Surrogate-model predictions

4H-SiC, Sn_C–Si_C complex by estimated hybrid DFT (HSE06) (remark: shallow levels aren't counted) => transition level above valence band (+2/+1) 0.8 eV
alpha-Al2O3 in R-3c, Ca on Al's site next to Si on O's site by ML-hybrid DFT (HSE06) => binding energy (positive if they attract) (Ca_Al(-1) + Si_O(0) → Ca_Al–Si_O(-1)) 0.5 eV
monoclinic Ga₂O₃, Liᵢ–As_O complex by ML-estimated hybrid DFT (HSE06) => binding energy (positive if they attract) (Fermi level at the host's own trapped hole's level) -1.33 eV
HfO₂ (hafnium oxide) in Pca2₁, Si_O–B_Hf complex by ML-hybrid DFT (HSE06) => binding energy (positive if they attract) (B_Hf(-1) + Si_O(-1) → B_Hf–Si_O(-2)) 1.97 eV
HfZrO₄ (hafnium zirconium oxide) in Pc, Cuᵢ–S_O complex, ordered alloy by ML-estimated hybrid DFT (HSE06) => binding energy (positive if they attract) (Fermi level at mid-gap) 0.62 eV
ordered zinc-blende InGaAs₂, diffusion of interstitial helium, charge state +2 by ML-hybrid DFT (HSE06) => migration barrier 0.78 eV
diamond-cubic Si, selenium–vacancy pair moving on the silicon sublattice, charge state -1 by ML-predicted DFT (r2SCAN) => migration barrier 1.72 eV
zinc-blende SiGe in F4̄3m, P_Si–B_Ge complex, ordered alloy by ML-hybrid DFT (HSE06) => binding energy (positive if they attract) (between neutral defects) 1.33 eV
2H-MoS2 in P63/mmc, Ga on Mo's site next to Te on S's site by estimated hybrid DFT (HSE06) => binding energy (positive if they attract) (Ga_Mo(-3) + Te_S(0) → Ga_Mo–Te_S(-3)) 0.23 eV
zinc-blende GaSb, Ti_Ga–La_Ga complex by ML-hybrid DFT (HSE06) => binding energy (positive if they attract) (Fermi level at the valence band's top) 0.09 eV
monoclinic ZrO₂ in P2₁/c, Coᵢ–W_Zr complex by ML-predicted hybrid DFT (HSE06) (remark: shallow levels aren't counted) => transition level above valence band (-2/-3) 5.1 eV
low quartz (SiO₂), Naᵢ–Kᵢ complex by estimated hybrid DFT (HSE06) (remark: shallow levels aren't counted) => transition level below conduction band (+2/0) 2.65 eV
HfSiO4 in I41/amd, Ni on Si's site next to a vacancy of Si by estimated hybrid DFT (HSE06) => binding energy (positive if they attract) (Ni_Si(-2) + v_Si(-1) → Ni_Si–v_Si(-3)) 0.27 eV
cubic Y2O3 in Ia-3, N on O's site next to N on O's site by ML-hybrid DFT (HSE06) (remark: shallow levels aren't counted) => transition level below conduction band (+2/+1) 3.27 eV
ZB GaAs, Te_As–Si_As complex by surrogate hybrid DFT (HSE06) => binding energy (positive if they attract) (between neutral defects) 1.63 eV
wurtzite GaN in P6₃mc, Feᵢ–Mn_Ga complex by ML-estimated hybrid DFT (HSE06) (remark: shallow levels aren't counted) => transition level above valence band (+1/0) 1.36 eV
β-Si₃N₄ in P6₃/m, Se_N–Ca_Si complex by ML-estimated hybrid DFT (HSE06) => binding energy (positive if they attract) (Ca_Si(-2) + Se_N(+1) → Ca_Si–Se_N(-1)) 1.63 eV
hexagonal GeO₂, Cᵢ–V_Ge complex by estimated hybrid DFT (HSE06) => binding energy (positive if they attract) (v_Ge(0) + C_i(0) → v_Ge–C_i(0)) 6.57 eV
cubic AlAs, Ti_Al–Ge_Al complex by estimated hybrid DFT (HSE06) (remark: shallow levels aren't counted) => transition level above valence band (+2/+1) 0.68 eV
anatase TiO₂ in I4₁/amd, Mn_Ti–Ga_Ti complex by ML-estimated hybrid DFT (HSE06) => binding energy (positive if they attract) (Ga_Ti(-1) + Mn_Ti(0) → Ga_Ti–Mn_Ti(-1)) 0.08 eV
sinoite (Si₂N₂O), Sc_Si–Cl_N complex by estimated hybrid DFT (HSE06) => binding energy (positive if they attract) (Cl_N(+2) + Sc_Si(-1) → Cl_N–Sc_Si(+1)) 2.26 eV